Learned estimates of DFT results for known or invented materials

When a substitutional zirconium impurity at the boron site in Y₃BO₆ (Cmc2₁, no. 36) (in the growth that favours it most) is calculated with ML-r2SCAN with HSE06 band edges (remark: further charges may be stable), the formation energy for EF in the middle of the band gap is 1.11 eV.
When selenium vacancy migration in Se₂Mn(PO₄)₂ (P2₁/c, no. 14) (ion charge: 2, path: the easiest) is calculated with ML-HSE06 on a learned potential's paths, the barrier height for migration is 1.57 eV.
We ran ML-RPBE on a (103)-oriented surface of Hf₆Zn₅In (Immm, no. 71) and found that its DFT (RPBE) adsorption energy for Cl* is -2.29 eV.
We ran ML-r2SCAN with HSE06 band edges on Ga on Be's site in BeTe (P63mc) (remark: further charges may be stable) and found that its ε(+/0) − Ev is 1.99 eV.